# ML estimates (not first-principles results)

Crystal & Space group & Theory & Remark & Predicted band gap [eV] \\
\hline
Rb$_6$CuSi$_2$O$_8$ & P$\bar{1}$, #2 & ML-DFT-HSE06 & - & 3.7 \\
LuAgSi$_2$O$_6$ & C2/c, #15 & ML-DFT-HSE06 & - & 4.4 \\
AgMg2InSe4 & Pmn21 & ML-DFT-HSE06 & - & 2.3 \\
Cu$_2$SnTe$_2$ & C2/c, #15 & ML-DFT-HSE06 & - & 0.2 \\
SrEuPdO$_4$ & I4mm, #107 & ML-DFT-HSE06 & - & 0.0 \\
KTiClO$_6$ & P312, #149 & ML-DFT-HSE06 & - & 3.7 \\
Na$_2$KTlW$_2$S$_8$ & Pmc2$_1$, #26 & ML-HSE06+D3 & - & 2.7 \\
Tb$_3$CuSiS$_7$ & P6$_3$, #173 & ML-DD-r2SCANH with spin-orbit coupling & 4f levels left out & 3.0 \\
CoGaB & I4/mmm & ML-DFT-HSE06 & - & 0.0 \\
C$_4$H$_{12}$AgNS$_5$ & Cc, #9 & ML-DFT-HSE06 & - & 2.7 \\
Ca$_8$Ru$_7$W$_3$N$_6$O$_{21}$ & P3m1, #156 & ML-DFT-HSE06 & - & 0.5 \\
Cd$_3$(PO$_4$)$_2$ & P2$_1$/c, #14 & an ML model of an optimally tuned hybrid & - & 5.5 \\